# A fitted model's guesses for materials that may not exist

We ran ML-r²SCAN on palladium titanium fluoride (Pd2TiF8) (Ibca) and found that its hole mass is 4.2 m_e. We ran ML-r²SCAN on a (1 0 0) slab of tantalum vanadium oxide (Ta5VO15) (P-1) and found that its ionization energy is 7.40 eV. When amorphous C59Si26H15 at 1.971 g/cm³ is calculated with ML-r²SCAN+rVV10 (remark: a learned potential made the glass), the Young's modulus is 126 GPa. We ran ML-r²SCAN on Co3Cr on amorphous HfO2 with 2 O/nm² between them (remark: a learned potential made the glass; this method failed a lab check) and found that its effective work function is 4.46 eV. We ran ML-revTPSS on Zr6RuIr (P4332) and found that its formation energy is -0.40 eV/atom. When Na2Ta2Si3RhAu4 (Amm2) is calculated with ML-r²SCAN, the plasma frequency is 2.75 eV. When a substitutional lanthanum impurity at the bismuth site (LaBi) in Bi2P4O13 (C2/c) (in the growth environment that most promotes this defect) is calculated with ML-r²SCAN with HSE06 band edges (remark: further charges may be stable), the formation energy with Fermi level in mid gap is 0.05 eV. We ran ML-HSE06 on Ga2Sn2O7 (C2/c) and found that its electronic permittivity is 3.39. We ran an ML model of the study of a defect (r²SCAN, against HSE06's band edges) on a substitutional tellurium impurity at the iodine site (TeI) in lithium copper iodide (Li2CuI3) (Cmc21) (remark: further charges may be stable) and found that its defect's formation energy in mid-gap, under the growth that favours it is 0.63 eV. We ran ML-r²SCAN+U on TlBaLaSi3O9(2 0 -3) (P-1) and found that its surface energy is 0.58 J/m2. When CaGe2F6 (C2/c) is calculated with ML-r²SCAN, the hole mass is 3.2 m_e. When Li5La4Mg6BN12 (P21) is calculated with ML-HSE06, the estimated band gap is 2.16 eV. When β-(In0.25Ga0.75)2O3/β-Al0.25In0.25Ga1.5O3, pseudomorphic on β-Al0.5In0.5GaO3(010) is calculated with an ML model of a dielectric-dependent hybrid+SOC (remark: this method failed a lab check), the hole barrier from the first layer into the second is -0.01 eV. We ran ML-r²SCAN+rVV10 on a Ta2Se contact to 1L HfSe2 and found that its unrelaxed work of separation is 0.38 J/m². We ran ML-r²SCAN on P-doped Cu at 900 K and found that its free energy of segregation to grain boundaries is -0.83 eV. When gadolinium nickel palladium oxide (Gd2NiPdO6) (P21/c) is calculated with ML-r²SCAN+U, the bulk modulus is 180 GPa. When Fe on Al's site in InAl3Sb4 (P-43m) is calculated with an ML model of the study of a defect (r²SCAN+rVV10, against HSE06's band edges) (remark: further charges may be stable), the defect's formation energy in mid-gap, under the growth that favours it is 1.28 eV. When a (11-21) slab of hafnium tantalum hydride (HfTa3H2) (P-3m1) is calculated with ML-r²SCAN, the adsorption energy of F by r2SCAN is -2.54 eV. We ran ML-r²SCAN with HSE06 band edges on the RuO2/Ge (001) contact (remark: this method failed a lab check) and found that its electron barrier is 0.51 eV. When amorphous Sn79Si15Mg6 oxide is calculated with ML-r²SCAN+rVV10 (remark: a learned potential made the glass), the formation energy is -1.94 eV/atom. We ran ML-HSE06+SOC on MgS/In0.1875Al0.25Ga0.5625As0.5P0.5, pseudomorphic on GaAs(001) (remark: this method failed a lab check) and found that its hole barrier from the first layer into the second is -2.22 eV. When Er2Si2O7 (Fd-3m) is calculated with ML-HSE06 (remark: 4f levels left out), the estimated band gap is 6.64 eV. When Ac3GeTe2I (I4122) is calculated with ML-HSE06, the estimated band gap is 0.70 eV. We ran ML-r²SCAN on Bi2O(TeO4)2 (P41212) (remark: without LO-TO splitting) and found that its highest zone-center phonon frequency is 826 cm-1. We ran ML-r²SCAN+U on magnesium manganese vanadium oxide (Mg13Mn2V9O27) (P21) and found that its formation energy is -2.72 eV/atom. When chromium manganese silicide (CrMn2Si6) (C222) is calculated with ML-r²SCAN, the shear modulus is 160 GPa. When a film of chalcopyrite MgGeAs2 (001) on cubic AgCl (100) is calculated with ML-r²SCAN+rVV10 with HSE06 band edges, the valence offset (film less substrate) is 1.29 eV. We ran ML-r²SCAN with HSE06 band edges on Cl on O's site in B2O3 (Cmc21) (in the growth that favours it most) (remark: further charges may be stable) and found that its formation energy with Fermi level in mid gap is 3.45 eV. When a (1 0 0) slab of scandium tungsten nitride (Sc2WN4) (Pnma) is calculated with ML-r²SCAN+rVV10, the surface energy is 1.63 J/m2. When GaN/InGaN (In fraction 0.375), pseudomorphic on AlN(0001) is calculated with ML-HSE06+SOC (remark: this method failed a lab check), the electron barrier from the first layer into the second is -1.01 eV. We ran an ML model of the study of a defect (r²SCAN, against HSE06's band edges) on a substitutional nickel impurity at the gold site (NiAu) in Li4Au6Zn2As4Se13 (I-42m) (remark: further charges may be stable) and found that its defect's formation energy in mid-gap, under the growth that favours it is 0.75 eV. When Al0.625Ga0.375As0.8125P0.1875/SiGe (Ge fraction 0.0625), pseudomorphic on Si(001) is calculated with ML-HSE06+SOC (remark: this method failed a lab check), the hole barrier from the first layer into the second is 0.01 eV.